Surrogate-model predictions

ML-r2SCAN+rVV10 gives P63/mmc Er(10-10) on P4/mbm Mo3B2(100) a work of separation of 4.02 J m-2.
ML-r2SCAN+rVV10 predicts that SrMnO3(111) (Pm-3m) with a Cs2GeF6(111) (Fm-3m) overlayer has a work of separation of 0.45 J m-2.
ML-r2SCAN+rVV10 gives the Ti(0001)/LaAlO3(10−10) (rhombohedral perovskite type) interface (remark: this method failed a lab check: a work of adhesion's change between two substrates) a work of separation of 2.23 J m-2.
ML-r2SCAN+rVV10 predicts that R-3c GaF3(0001) on R-3 Y6WO12(10-11) has a work of separation of 1.37 J m-2.
ML-r2SCAN+rVV10 predicts that PtGe(011) (Pnma) with an YSi(111) (Cmcm) overlayer has a work of separation of 2.05 J m-2.
ML-r2SCAN+rVV10 predicts that In(101) (I4/mmm) with a Cd(0001) (P6_3/mmc) overlayer has a work of separation of 0.88 J m-2.
ML-r2SCAN+rVV10 predicts that In(101) (I4/mmm) with a CoGe2(110) (Cmce) overlayer has a work of separation of 1.93 J m-2.
ML-r2SCAN+rVV10 gives PrCd(100) (Pm-3m) with a Ho(10-10) (P6_3/mmc) overlayer a work of separation of 2.32 J m-2.
ML-r2SCAN+rVV10 gives YZn(110) (Pm-3m) with a VTc(111) (Pm-3m) overlayer a work of separation of 3.61 J m-2.
ML-r2SCAN+rVV10 predicts that Pt(100) (Fm-3m) with a TiAl3(112) (I4/mmm) overlayer has a work of separation of 5.33 J m-2.
ML-r2SCAN+rVV10 gives P63/mmc Pt2Si3(10-10) on P-4m2 InGaP2(100) [zincblende (110)] (remark: this method failed a lab check: work of separation) a work of separation of 1.37 J m-2.
ML-r2SCAN+rVV10 gives PbF2(110) (Fm-3m) with a ZrTe3(001) (P2_1/m) overlayer (remark: this method failed a lab check: work of separation) a work of separation of 0.26 J m-2.
ML-r2SCAN+rVV10 predicts that HfSe3(001) (P2_1/m) with a Rb2S3(100) (Cmc2_1) overlayer has a work of separation of 0.26 J m-2.
ML-r2SCAN+rVV10 gives CdSnAs2(101) (I-42d) with a BaF2(110) (Fm-3m) overlayer a work of separation of 0.44 J m-2.
ML-r2SCAN+rVV10 gives Ca3WO6(10-1) (P2_1/c) with a ScRh3(100) (Pm-3m) overlayer (remark: this method failed a lab check: work of separation) a work of separation of 1.8 J m-2.
ML-r2SCAN+rVV10 predicts that AlP(110) (F-43m) with a BaTiO3(100) (Amm2) overlayer has a work of separation of 1.27 J m-2.
ML-r2SCAN+rVV10 gives Pd(100) (Fm-3m) with a Pt5Se4(001) (P2_1/c) overlayer a work of separation of 2.32 J m-2.
ML-r2SCAN+rVV10 gives Zr2InN(10-10) (P6_3/mmc) with a Dy(10-10) (P6_3/mmc) overlayer a work of separation of 1.97 J m-2.
ML-r2SCAN+rVV10 gives Ho(10-10) (P6_3/mmc) with a TbHg(100) (Pm-3m) overlayer a work of separation of 2.53 J m-2.
ML-r2SCAN+rVV10 predicts that MgAs4(100) (P4_12_12) with a ScAs(100) (Fm-3m) overlayer (remark: this method failed a lab check: work of separation) has a work of separation of 0.72 J m-2.
ML-r2SCAN+rVV10 gives P-3m1 AgScSe2(10-12) on I4/mmm Sr3Ti2O7(001) a work of separation of 1.04 J m-2.
ML-r2SCAN+rVV10 gives K2S(110) (Fm-3m) with a Bi2Ir2O7(110) (Fd-3m) overlayer (remark: this method failed a lab check: work of separation) a work of separation of 1.19 J m-2.
ML-r2SCAN+rVV10 gives BaMg2As2(10-11) (P-3m1) with a LaSe(100) (Fm-3m) overlayer (remark: this method failed a lab check: work of separation) a work of separation of 0.98 J m-2.
ML-r2SCAN+rVV10 predicts that ZrRu(111) (Pm-3m) with a Ca(110) (Fm-3m) overlayer has a work of separation of 2.67 J m-2.
ML-r2SCAN+rVV10 gives Ba3W2O9(01-12) (R-3c) with an IrO2(100) (P4_2/mnm) overlayer (remark: this method failed a lab check: work of separation) a work of separation of 0.94 J m-2.
ML-r2SCAN+rVV10 predicts that P21/c MoO2(100) on I-42d ZnSnSb2(110) (remark: this method failed a lab check: work of separation) has a work of separation of 0.78 J m-2.
ML-r2SCAN+rVV10 predicts that FeNi(101) (P4/mmm) with a TiB(001) (Pnma) overlayer has a work of separation of 4.28 J m-2.
ML-r2SCAN+rVV10 predicts that MgS(100) (Fm-3m) with a BaNb4O6(001) (P4/mmm) overlayer (remark: this method failed a lab check: work of separation) has a work of separation of 0.69 J m-2.
ML-r2SCAN+rVV10 gives CsO(010) (Immm) with a Co2Si(101) (Pnma) overlayer (remark: this method failed a lab check: work of separation) a work of separation of 1.04 J m-2.
ML-r2SCAN+rVV10 predicts that the Na(110)/NiSi2(110) (fluorite type) interface (remark: this method has passed no lab check, and failed one on pairs that react) has a work of separation of 1.37 J m-2.
ML-r2SCAN+rVV10 gives KMgH3(110) (Pm-3m) with a Pt(100) (Fm-3m) overlayer (remark: this method failed a lab check: work of separation) a work of separation of 2.48 J m-2.
ML-r2SCAN+rVV10 gives I4/mcm Ir3Si(001) on Pm-3m Sr3SnO(100) a work of separation of 2.88 J m-2.